Estimates, from a fitted model

Columns: ML-estimated room-temperature thermal conductivity [W/m·K]; ML-estimated T_m [K]; ML-estimated Debye temperature Θ_D [K]; ML-estimated formation energy [eV per atom]; ML-estimated thermal expansion coefficient α [10⁻⁶/K]
CeOsSi2.9Ge0.1 = 5.7, 1800, 338, -0.68, 9.7
Zn11Sm3BaP11 = 2.1, 1600, 339, -0.76, 11.9
K2SiCl6 = 0.9, 700, 198, -1.83, 38.6
ErSmSiO5 = 2.4, 2100, 430, -3.70, 7.6
SnAg2KF5 = 0.53, 700, 194, -1.97, 27.2
GaLa3Te6 = 0.8, 1500, 194, -1.49, 14.2
NaSb3Rh2S10 = 1.4, 940, 248, -0.48, 15.3
MgBi3I11 = 0.38, 650, 113, -0.51, 27.8